Surrogate-model predictions

compound & functional & remark & ideal work of separation [J/m2] \\
\hline
P63/mmc PtSn(10-10) on P-3m1 TiSe2(0001) & ML-r2SCAN+rVV10 & - & 0.6 \\
Ni$_3$Si (100) (Pm$\bar{3}$m) on TiO (201) (C2/m) & ML-r2SCAN+rVV10 & - & 3.4 \\
TaRu (101) (P4/mmm) on ZrTe (11$\bar{2}$0) (P$\bar{6}$m2) & ML-r2SCAN+rVV10 & - & 2.4 \\
PbI$_2$ (0001) (P6$_3$mc) on LaBr$_3$ (10$\bar{1}$0) (P6$_3$/m) & ML-r2SCAN+rVV10 & - & 0.2 \\
I4/mmm Sr3Ti2O7(001) on I-42m Cu2HgSiTe4(001) & ML-r2SCAN+rVV10 & - & 0.7 \\
P63/mcm Nb5N6(10-10) on F-43m BAs(110) & ML-r2SCAN+rVV10 & this method failed a lab check: work of separation & 2.4 \\
MnPt (001) (P4/mmm) on CdCl$_2$ (0001) (R$\bar{3}$m) & ML-r2SCAN+rVV10 & this method failed a lab check: work of separation & 0.6 \\
CsF (100) (Fm$\bar{3}$m) on RbSmS$_2$ (0001) (R$\bar{3}$m) & ML-r2SCAN+rVV10 & - & 0.2 \\
CrO$_2$ (110) (P4$_2$/mnm) on InP (110) (F$\bar{4}$3m) & ML-r2SCAN+rVV10 & this method failed a lab check: work of separation & 1 \\
TaN (100) (Fm$\bar{3}$m) on TiIr$_3$ (110) (Pm$\bar{3}$m) & ML-r2SCAN+rVV10 & - & 4.2 \\
Pb (111) (Fm$\bar{3}$m) on 6H SiC (0001)B & ML-r2SCAN+rVV10 & this method failed a lab check: work of separation & 2 \\
MoSe$_2$ (0001) (P6$_3$/mmc) on PbS (100) (Fm$\bar{3}$m) & ML-r2SCAN+rVV10 & - & 0.4 \\
Al (111) (Fm$\bar{3}$m) on K$_2$Se (111) (Fm$\bar{3}$m) & ML-r2SCAN+rVV10 & this method failed a lab check: work of separation & 0.4 \\
TaO$_2$ (100) (P4$_2$/mnm) on TiH$_2$ (112) (I4/mmm) & ML-r2SCAN+rVV10 & - & 1.4 \\
TiSi$_2$ (010) (Cmcm) on Mo$_3$Ga (100) (Pm$\bar{3}$n) & ML-r2SCAN+rVV10 & - & 4.8 \\
CoSi$_2$ (111) (Fm$\bar{3}$m) on MgSiAs$_2$ (110) (I$\bar{4}$2d) & ML-r2SCAN+rVV10 & this method failed a lab check: work of separation & 1.5 \\
Cd (0001) deposited on Zr-ended Zr$_2$SnC (0001) (211 MAX structure) & ML-r2SCAN+rVV10 & this method has passed no lab check, and failed one on pairs that react & 2.7 \\
SiTe$_2$ (10$\bar{1}$0) (P$\bar{3}$m1) on Ti$_4$O$_5$ (101) (I4/m) & ML-r2SCAN+rVV10 & - & 2.3 \\
Pd$_7$Se$_4$ (110) (P2$_1$2$_1$2) on CoSn$_2$ (100) (I4/mcm) & ML-r2SCAN+rVV10 & - & 2.3 \\
Pm-3m SmRh(111) on P63/mmc Cd(0001) & ML-r2SCAN+rVV10 & - & 2.1 \\
PtIn$_2$ (111) (Fm$\bar{3}$m) on TiC (100) (Fm$\bar{3}$m) & ML-r2SCAN+rVV10 & - & 1.3 \\
P (010) (Cmce) on InSb (100) (F$\bar{4}$3m) & ML-r2SCAN+rVV10 & - & 0.4 \\
NiSi$_2$ (110) (Fm$\bar{3}$m) on Ru (0001) (P6$_3$/mmc) & ML-r2SCAN+rVV10 & - & 4.3 \\
Pm-3m NdCd(110) on I-42d AgInSe2(101) & ML-r2SCAN+rVV10 & this method failed a lab check: work of separation & 1.6 \\